Rough figures, taken from calculations and perturbed at random

| Crystal | Symmetry | Case | Functional | Remark | Result |
|---|---|---|---|---|---|
| silicon | - | Bi on Si's site next to Te on Si's site | approximate HSE06 | - | neutral complex dissociation energy 0.95 eV |
| α-Al2O3 | - | first-neighbour pair formed by C at a site normally held by O and a vacancy left by a missing O atom | approximate HSE06 | the host may rearrange around C_O–v_O(-2) | pair binding energy at total charge -2 0.56 eV |
| β-Ga2O3 | - | nearest-neighbour configuration of F at a site normally held by O and Ti at a site normally held by Ga | approximate HSE06 | - | fixed-charge binding energy (q = +1) 0.59 eV |
| monoclinic HfO2 | P21/c | Lu replacing a Hf atom beside Ca replacing a Hf atom | approximate HSE06 | the host may rearrange around Ca_Hf–Lu_Hf(0); the host may rearrange around Ca_Hf(0) | binding energy of the pair in charge state 0 0.53 eV |